Estimates from a network trained on simulations (not simulated directly).

We ran ML-r2SCAN with HSE06 band edges on TiPt8 on c-BN(001) (remark: this method failed a lab check) and found that its electron barrier is 3.53 eV. We ran ML-r2SCAN with HSE06 band edges on a VNi<sub>2</sub>/α-Ga<sub>2</sub>O<sub>3</sub> (0001) Schottky contact (remark: this method failed a lab check) and found that its electron barrier is 0.44 eV. We ran ML-r2SCAN with HSE06 band edges on ZrZn on CdSe(000-1) (remark: this method failed a lab check) and found that its electron barrier is 0.11 eV. When an AuZn/β-Ga<sub>2</sub>O<sub>3</sub> (100) Schottky contact is calculated with ML-r2SCAN with HSE06 band edges (remark: this method failed a lab check), the electron barrier is 0.45 eV. When a LaPd<sub>3</sub>/InAs (001) Schottky contact is calculated with ML-r2SCAN with HSE06 band edges (remark: this method failed a lab check), the electron barrier is -0.54 eV. When a Mo<sub>5</sub>Si<sub>3</sub>/GaN (000-1) Schottky contact is calculated with ML-r2SCAN with HSE06 band edges (remark: this method failed a lab check), the electron barrier is 0.42 eV. When a TiNi<sub>2</sub>Ga/AlN (10-10) Schottky contact is calculated with ML-r2SCAN with HSE06 band edges (remark: this method failed a lab check), the electron barrier is 2.59 eV. We ran ML-r2SCAN with HSE06 band edges on a LaRh<sub>2</sub>/AlGaN<sub>2</sub> (000-1) Schottky contact (remark: this method failed a lab check) and found that its electron barrier is 2.19 eV. When a Hf<sub>2</sub>Au/c-BN (110) Schottky contact is calculated with ML-r2SCAN with HSE06 band edges (remark: this method failed a lab check), the electron barrier is 3.17 eV. When TiAl3 on GaP(001) is calculated with ML-r2SCAN with HSE06 band edges (remark: this method failed a lab check), the electron barrier is 0.99 eV. We ran ML-r2SCAN with HSE06 band edges on ScSe on GaN(0001) (remark: this method failed a lab check) and found that its electron barrier is 0.80 eV. When a Hf<sub>2</sub>Ga<sub>3</sub>/Cd<sub>2</sub>SeTe (001) Schottky contact is calculated with ML-r2SCAN with HSE06 band edges (remark: this method failed a lab check), the electron barrier is 0.02 eV. We ran ML-r2SCAN with HSE06 band edges on a PdSn/diamond (001) Schottky contact (remark: this method failed a lab check) and found that its electron barrier is 4.50 eV. We ran ML-r2SCAN with HSE06 band edges on a HfMo<sub>2</sub>/AlGaN<sub>2</sub> (0001) Schottky contact (remark: this method failed a lab check) and found that its electron barrier is 1.23 eV. When Nb3Ge on InGaP2(110) is calculated with ML-r2SCAN with HSE06 band edges (remark: this method failed a lab check), the electron barrier is 0.81 eV. We ran ML-r2SCAN with HSE06 band edges on TiC on BP(001) (remark: this method failed a lab check) and found that its electron barrier is 0.80 eV. When O-terminated diamond(110) covered by ErH2 is calculated with ML-r2SCAN with HSE06 band edges (remark: this method failed a lab check; 4f levels left out), the electron barrier is 3.50 eV. When a Pt<sub>3</sub>Zn/6H-SiC (000-1) Schottky contact is calculated with ML-r2SCAN with HSE06 band edges (remark: this method failed a lab check), the electron barrier is 0.86 eV. We ran ML-r2SCAN with HSE06 band edges on a Pt<sub>2</sub>Ga<sub>3</sub>/α-Ga<sub>2</sub>O<sub>3</sub> (0001) Schottky contact (remark: this method failed a lab check) and found that its electron barrier is 1.14 eV. When a ZrCu<sub>5</sub>/Ge (110) Schottky contact is calculated with ML-r2SCAN with HSE06 band edges (remark: this method failed a lab check), the electron barrier is 0.43 eV. We ran ML-r2SCAN with HSE06 band edges on a ZrNi<sub>2</sub>Si<sub>2</sub>/β-Ga<sub>2</sub>O<sub>3</sub> (001) Schottky contact (remark: this method failed a lab check) and found that its electron barrier is 0.18 eV. When an IrGa/ZnS (001) Schottky contact is calculated with ML-r2SCAN with HSE06 band edges (remark: this method failed a lab check), the electron barrier is 1.38 eV. We ran ML-r2SCAN with HSE06 band edges on a Zr<sub>3</sub>Cu<sub>4</sub>Si<sub>2</sub>/Si (111) Schottky contact, with As segregation (remark: this method failed a lab check) and found that its electron barrier is 0.28 eV. When Ca2In on AlN(000-1) is calculated with ML-r2SCAN with HSE06 band edges (remark: this method failed a lab check), the electron barrier is 2.44 eV.